Estimated by a model fitted to DFT

low quartz (SiO2), (Cu_Si + Ca_Si) complex; estimated HSE06 hybrid DFT; Eb (Ca_Si′′ + Cu_Si′′′ → (Ca_Si–Cu_Si)′′′′′, > 0 is attractive): -2.58 eV
InGaZnO4 in No. 10, (Ta_Ga + Mn_In) complex, ordered arrangement of the alloy atoms; ML-HSE06 hybrid DFT; Eb (Mn_In• + Ta_Ga•• → (Mn_In–Ta_Ga)•••, > 0 is attractive): -0.41 eV